Estimates from a network trained on simulations for real and hypothetical materials

Task: estimate the ML-r2SCAN result for the (103) facet of tetragonal BiSi2O2 [I4/mmm].
Answer: surface formation energy 0.47 J m-2

Q: What does ML-r2SCAN give for the (150) surface of Mg2ZnSe2S [Cmc21]?
A: The surface formation energy is 0.51 J m-2.

Task: estimate the ML-r2SCAN result for the (100) facet of monoclinic Be3HgF6 [C2/m].
Answer: surface formation energy 0.16 J m-2

Task: estimate the ML-r²SCAN+rVV10 result for the (101) facet of orthorhombic ZnY2CaO5 [Pnma].
Answer: surface formation energy 1.37 J m-2

Task: estimate the ML-r²SCAN+rVV10 result for the (11-1) facet of monoclinic AuAsF7 [P21/c].
Answer: surface formation energy 0.19 J m-2

Q: What does ML-r2SCAN give for the (010) facet of orthorhombic MnF2 [Pnma]?
A: The surface formation energy is 0.58 J m-2.

Task: estimate the ML-r2SCAN result for the (010) facet of monoclinic Al2MgGeN4 [P21].
Answer: surface formation energy 2.09 J m-2

Task: estimate the ML-r2SCAN result for the (001) facet of tetragonal CdRuGd2 [P4/mmm].
Answer: surface formation energy 0.94 J m-2